Estimates for ideal, clean interfaces

ML-estimated r²SCAN+rVV10 predicts that BaNbO3 (111) deposited on CaSe (100) (remark: this method failed a lab check: work of separation) has a work of separation per unit area of 0.87 J/m2.
ML-estimated r²SCAN+rVV10 gives TiAl (101) on top of SnO (001) (litharge type) (remark: this method failed a lab check: a work of adhesion's change between two substrates) an interface separation energy of 1.04 J/m2.